Surrogate-model predictions

Compound  Symmetry  Case  Method  Remark  Result
α-Al2O3  -  Li_Al substitution beside calcium replacing an aluminum atom  ML-HSE06  -  complex binding energy for total charge -3 -0.82 eV
zincblende Si0.5Ge0.5  -  vanadium interstitial adjacent to a vacant Si site, chemically ordered alloy  surrogate HSE  -  association energy (positive means attraction) for neutral defects 2.69 eV
crystalline InGaZnO4, with Ga and Zn ordered in rows  -  P at a site normally held by O as a nearest neighbour of a single As atom replacing Ga  surrogate HSE06  -  association energy for As_Ga(+2) + P_O(+3) → As_Ga–P_O(+5) -1.21 eV
rutile GeO2  P42/mnm  first-neighbour pair formed by one Si atom in place of a host Ge atom and one Sc atom in place of a host Ge atom  ML-HSE06  -  binding energy of the pair in charge state -1 0.09 eV
m-ZrO2  -  Al atom occupying a Zr site paired with Mn substituting for Zr  estimated HSE06  -  binding energy for all-neutral constituents 0.69 eV
Hf0.5Zr0.5O2 in hafnia's polar orthorhombic form, with Hf and Zr in alternate (001) planes  -  P in place of one Hf atom beside N substituting for O  estimated HSE06  -  binding energy (positive if they attract) (N_O(-1) + P_Hf(-3) → N_O–P_Hf(-4)) -0.2 eV
CdTe  -  S on the Te site paired with a Te vacancy in charge state -2, zinc-blende  ML-HSE06  -  long-range migration barrier 1.85 eV
4H-SiC  P63mc  Ag_C-Cl_C complex  ML-HSE06  shallow levels aren't counted  ε(0/-1) above the valence band maximum 2.71 eV
β-Ga2O3  -  substitutional Si on the Ga sublattice next to a C atom at an interstitial site  ML-estimated HSE06  -  binding energy of the pair in charge state +1 0.16 eV
polar orthorhombic HfO2  Pca21  interstitial Cr atom in the first coordination shell of the N-on-O substitution  ML-estimated HSE06  shallow levels aren't counted  transition level above valence band (+7/+6) 0.77 eV
wurtzite GaN  P63mc  molybdenum in place of one gallium atom paired with a niobium atom occupying a gallium site  estimated HSE06  -  binding energy for E_F pinned at the conduction band's bottom 0.57 eV
c-In2O3  -  vacancy of In next to interstitial Cu  surrogate HSE06  -  reaction energy gain for v_In(0) + Cu_i(+1) → v_In–Cu_i(+1) 2.3 eV